Machine-learning estimates, not calculations

surrogate r2SCAN+rVV10 gives LiO (10-10) deposited on Ba2Bi2O5 (100) a work of separation of 0.65 J/m².
surrogate r2SCAN+rVV10 gives HfC (100) deposited on Ni3Se2 (10-11) a work of separation of 1.54 J/m².
surrogate r2SCAN+rVV10 gives Im-3m W(100) on I4/mmm Ba4Sb2O(001) (remark: this method failed a lab check: work of separation) a work of separation of 1.58 J/m².
surrogate r2SCAN+rVV10 gives TiRe (100) deposited on Hf3Ge2 (110) a work of separation of 5.41 J/m².
surrogate r2SCAN+rVV10 gives Fm-3m Pt(110) on P4/nmm SnO(001) (remark: this method failed a lab check: work of separation) a work of separation of 2.41 J/m².
surrogate r2SCAN+rVV10 gives P213 PtAl(100) on F-43m BAs(100) (remark: this method failed a lab check: work of separation) a work of separation of 1.81 J/m².
surrogate r2SCAN+rVV10 gives Cu (110) deposited on ZrNi3 (0001) a work of separation of 3.47 J/m².
surrogate r2SCAN+rVV10 gives Au(001) on NbC(110) (rock salt structure) (remark: this method has passed no lab check, and failed one on pairs that react) a work of separation of 2.86 J/m².
surrogate r2SCAN+rVV10 predicts that P21/m MoTe2(001) on R3m MoS2(0001) (remark: this method failed a lab check: work of separation) has a work of separation of 0.27 J/m².
surrogate r2SCAN+rVV10 predicts that tetragonal GeO2 (100) deposited on KNdTe2 (10-11) has a work of separation of 0.59 J/m².
surrogate r2SCAN+rVV10 predicts that InSb (100) deposited on ZrSe2 (0001) has a work of separation of 0.32 J/m².
surrogate r2SCAN+rVV10 gives CuAu (101)/ZrO2 (210) (polar orthorhombic hafnia structure) (remark: this method failed a lab check: a work of adhesion's change between two substrates) a work of separation of 0.84 J/m².